Surrogate-model predictions

With ML-predicted r²SCAN+rVV10, we obtain for a MnTiO3(10-14)/CuBSe2(101) stack a work of separation of 0.72 J/m².

Calculations on a CsPbF3(110)/Sr2Ta2O7(010) stack with ML-predicted r²SCAN+rVV10 yield a work of separation of 0.61 J/m².

With ML-predicted r²SCAN+rVV10, we obtain for a NbAu2(10-10)/CsICl2(10-11) stack (remark: this method failed a lab check: work of separation) a work of separation of 2.63 J/m².

Calculations on a TaSi2(10-10)/RbO(011) stack with ML-predicted r²SCAN+rVV10 (remark: this method failed a lab check: work of separation) yield a work of separation of 1.4 J/m².